Learned estimates of DFT results

According to ML-r2SCAN, monoclinic cesium niobate [Cm] has a 44 component of the elastic stiffness tensor in Voigt notation of 22 GPa.

According to ML-r2SCAN, orthorhombic Cd6 In1 Ru3 Ta5 [Pmm2] has a 44 component of the elastic stiffness tensor in Voigt notation of 43 GPa.